{"formula": "SrAlGa3P2", "sg": "#8", "xc": "ML-HSE06", "predicted band gap Eg [eV]": 0.14}
{"formula": "monolayer Bi2Te3 on graphite", "xc": "ML-r2SCAN+rVV10 with HSE06 band edges", "remark": "this method failed a lab check", "electron barrier height [eV]": -0.40}
{"formula": "amorphous Sb0.61Se0.22As0.1S0.07", "xc": "ML-r2SCAN+rVV10", "remark": "a learned potential made the glass", "Young's modulus [GPa]": 27.5}
{"formula": "Mg2HfIr4Si3", "sg": "#115", "xc": "ML-r2SCAN", "plasma frequency [eV]": 3.32}